These calculated values have been blurred a little, so none is exact.

For reference, the approximate HSE06 hybrid DFT E(Si site, 3rd atomic layer of Si) − E(main interface site) for Pb substituting for Ge or Si at the Ge/Si(110) heterointerface (impurity sheet density 1.59×10¹⁴ cm⁻²) is about -0.05 eV.
The predicted change in the band offsets of Al₀.₂₅Ga₀.₇₅N relative to GaN for interstitial H at the Al₀.₂₅Ga₀.₇₅N/GaN(0001) interface (impurity sheet density 2.85×10¹⁴ cm⁻²), using approximate r2SCAN meta-GGA, is -0.09 eV.
In approximate HSE06 hybrid DFT, the partitioning energy (bulk Ge minus bulk Si₀.₂₅Ge₀.₇₅) associated with substitutional Zn on Ge or Si sites at the Ge/Si₀.₂₅Ge₀.₇₅(001) interface (impurity sheet density 1.59×10¹⁴ cm⁻²) (remark: the alloy is an ordered stand-in) is about -0.3 eV.
In approximate r2SCAN meta-GGA, the metastable (2−/−) double acceptor level above the valence band associated with a Ba-for-Hf substitution next to a Sr-for-Hf substitution in m-HfO₂ is 0.67 eV.
For a C-for-O substitution next to a Hf-for-Si substitution in quartz (SiO₂) (P3₂21, no. 154), the approximate HSE06 hybrid DFT pair binding energy (isolated defects minus complex) for neutral defects is -0.86 eV.
For reference, the approximate HSE06 hybrid DFT ΔE (substituting for In in bulk In₀.₅Al₀.₅P, relative to the main interface site) for an interfacial Si impurity occupying the Al, Ga or In site in the In₀.₅Al₀.₅P-on-In₀.₅Ga₀.₅P(001) heterostructure (impurity sheet density 1.55×10¹⁴ cm⁻²) is 0.2 eV.
The metastable (−/0) acceptor level above the valence band obtained with approximate r2SCAN meta-GGA for a Sr-for-Hf substitution next to a Ti-for-Hf substitution in ferroelectric orthorhombic HfO₂ (remark: the host may rearrange around Sr_Hf–Ti_Hf(0)) is 0.72 eV.
Result for the TaS₃ (101̄)/tetragonal YSi₂ (103) interface, approximate r2SCAN+rVV10 level, W_sep: about 0.7 J m-2.
Turning to a Σ7(123) copper grain boundary in a 2-fold cell with sulfur in interstice 3 and carbon replacing the host atom at the small-volume site, the approximate r2SCAN meta-GGA mean segregation energy ΔE_seg per point defect amounts to -0.57 eV.
The vacancy formation energy E_f obtained with approximate r2SCAN meta-GGA for vacancy-mediated Co diffusion on the Ru sublattice in Ru is 2.64 eV.
As for a Cl-for-O substitution next to a Li-for-Ga substitution in β-Ga₂O₃ (C2/m, no. 12), the pair binding energy (isolated defects minus complex) for neutral defects with approximate HSE06 hybrid DFT comes out at about 4.27 eV.
The entry for Tl_Ge or Tl_Si at the Si₀.₇₅Ge₀.₂₅/Si(001) interface (impurity sheet density 1.69×10¹⁴ cm⁻²) (remark: the alloy is an ordered stand-in) records the approximate r2SCAN meta-GGA solute partitioning energy from silicon into Si₀.₇₅Ge₀.₂₅ as about -0.19 eV.
Method: approximate r2SCAN (VASP, relaxed, spin orbit: False); property: segregation energy E_seg from the bulk; structure: the In dopant occupying Si site 3 in plane 1 of an amorphous Mo₀.₃₃Si₀.₆₇ contact to Si (2 Mo and 3 Si nearest neighbors, sample 2); value: -1.29 eV.
Property: E_seg,min; system: thallium in palladium at 400 K; approximate r2SCAN meta-GGA value: about -0.17 eV.
For the pair binding energy (isolated defects minus complex) for P_Si⁻ + Ti_Si⁻ -> (P_Si–Ti_Si)²⁻ of P on Si's site next to Ti on Si's site in beta-Si3N4 (P63/m), approximate HSE06 hybrid DFT yields about 0.8 eV.
With approximate HSE06 hybrid DFT, the max. E_TS over solute jumps for Ni migration by the vacancy mechanism in ZnS (F-43m, zinc-blende, on Zn's site, paired with a vacancy of Zn, charge -2, unpaired electrons: 2) is about 1.36 eV.
Within approximate HSE06 hybrid DFT, the (2−/−) double acceptor level above the valence band for a B-for-Si substitution next to a Hf-for-Si substitution in beta-Si₃N₄ (remark: some electrons of B_Si–Hf_Si(-2) may be the host's own) comes to 5.65 eV.
